Estimated by a model fitted to DFT

ML-HSE run on aluminum nitride, Y-for-Al substitution neighboring a Mn-for-Al substitution finished: E_bind for Mn_Al^0 + Y_Al^0 → (Mn_Al–Y_Al)^0 (energy cost of separating the pair) = 0.21 eV
ML-HSE run on alpha-calcium fluoride, Cr interstitial neighboring an O-for-F substitution finished: E_bind for O_F^+1 + Cr_i^+3 → (O_F–Cr_i)^+4 (energy cost of separating the pair) = -0.94 eV
estimated HSE run on beta-gallium(III) oxide (C2/m), Fe-for-Ga substitution neighboring a Cd-for-Ga substitution finished: E_bind for Cd_Ga^-1 + Fe_Ga^0 → (Cd_Ga–Fe_Ga)^-1 (energy cost of separating the pair) = 0.05 eV
ML-predicted HSE run on diamond (carbon), substitutional Sc neighboring substitutional Mo finished: E_bind for Mo_C^+2 + Sc_C^0 → (Mo_C–Sc_C)^+2 (energy cost of separating the pair) = 2.75 eV